crystal, space group, method, ħω_p (max) [eV]
P5CrGe2, P-4m2, ML-DFT (r2SCAN), 2.50
Ag3F9Zn2, Cmmm, ML-DFT (r2SCAN), 1.37
Ni14RhZn, Amm2, ML-DFT (r2SCAN), 5.05
Cu3FeZn, Fmmm, ML-DFT (r2SCAN), 6.31